Surrogate-model predictions

[ML-predicted hybrid DFT (HSE06)] α-quartz silicon(IV) oxide [P3221], Fe(i)–C(O) center (remark: shallow levels aren't counted): double acceptor level (-/2-) above Ev = 6.93 eV
[ML-estimated hybrid DFT (HSE06)] cubic aluminium arsenide, Li(i)–Sn(Al) center (remark: shallow levels aren't counted): transition level (2+/0) above Ev = 1.85 eV
[surrogate hybrid DFT (HSE06)] c-boron nitride, Mg(B)–Ag(B) center (remark: shallow levels aren't counted): acceptor level (0/-) above Ev = 1.21 eV
[ML-hybrid DFT (HSE06)] HfZrO4 [Pc], F on O's site next to Si on Hf's site, an ordered alloy (remark: shallow levels aren't counted): transition level (-/3-) above Ev = 5.24 eV
[surrogate hybrid DFT (HSE06)] cubic yttrium sesquioxide [Ia-3], H(i)–Ga(Y) center (remark: shallow levels aren't counted): transition level (+/-) above Ev = 3.58 eV
[surrogate hybrid DFT (HSE06)] cubic scandium sesquioxide, vanadium interstitial defect adjacent to a Ta substitutional on Sc (remark: shallow levels aren't counted): acceptor level (0/-) above Ev = 5.09 eV
[ML-estimated hybrid DFT (HSE06)] monoclinic zirconium(IV) oxide, Mg(Zr)–Cu(Zr) center (remark: shallow levels aren't counted): acceptor level (0/-) above Ev = 0.93 eV
[surrogate hybrid DFT (HSE06)] InGaZnO4 (indium gallium zinc oxide) [P2/m], Mg(Zn)–Lu(In) center, an ordered alloy (remark: shallow levels aren't counted): donor level (+/0) above Ev = 0.04 eV
[ML-estimated hybrid DFT (HSE06)] ferroelectric orthorhombic hafnium(IV) oxide, Hf(i)–Zr(Hf) center (remark: shallow levels aren't counted): donor level (+/0) above Ev = 4.64 eV
[estimated hybrid DFT (HSE06)] wurtzite AlN [P63mc], Ga on Al's site next to interstitial Cr (remark: shallow levels aren't counted): acceptor level (0/-) above Ev = 5.28 eV
[ML-estimated hybrid DFT (HSE06)] tetragonal SrTiO3 [I4/mcm], Fe on Ti's site next to Ge on Ti's site (remark: shallow levels aren't counted): double donor level (2+/+) above Ev = 0.4 eV
[ML-hybrid DFT (HSE06)] zinc-blende gallium(III) antimonide [F-43m], Cu(i)–As(Ga) center (remark: shallow levels aren't counted): donor level (+/0) above Ev = 0.75 eV
[estimated hybrid DFT (HSE06)] CuAu-I ordered InGaAs2, In(Ga)–F(As) center, an ordered alloy (remark: shallow levels aren't counted): transition level (2+/0) above Ev = 0.35 eV
[estimated hybrid DFT (HSE06)] α-gallium mononitride, Ni(i)–Li(Ga) center (remark: shallow levels aren't counted): donor level (+/0) above Ev = 0.48 eV
[surrogate hybrid DFT (HSE06)] 4H-SiC [P63mc], O on Si's site next to Sn on C's site (remark: shallow levels aren't counted): double acceptor level (-/2-) above Ev = 2.93 eV
[surrogate hybrid DFT (HSE06)] cubic gallium monophosphide, O(P)–Ca(Ga) center (remark: shallow levels aren't counted): acceptor level (0/-) above Ev = 1.81 eV